Machine-learning estimates, not calculations

We ran ML-predicted HSE06 on Sr on the Ga site next to substitutional Ti on the Ga sublattice in β-Ga2O3 and found that its equilibrium binding energy at mid-gap is 0.67 eV.

When a complex of an extra, interstitial fluorine atom and a lithium interstitial in bulk 2H-WS2 is calculated with ML-HSE06, the binding energy (positive if they attract) (between neutral defects) is 2.16 eV.

We ran estimated r2SCAN on vacancy-mediated I_C (V_C partner) carrying total charge -1 in C [Fd-3m] (diamond-cubic) and found that its kinetic barrier to long-range diffusion is 9.8 eV.

When Hf on the Y site paired with Li replacing an Y atom in cubic Y2O3 [Ia-3] is calculated with surrogate HSE06, the binding energy (positive if they attract) (Hf_Y(+1) + Li_Y(+1) → Hf_Y–Li_Y(+2)) is 0.09 eV.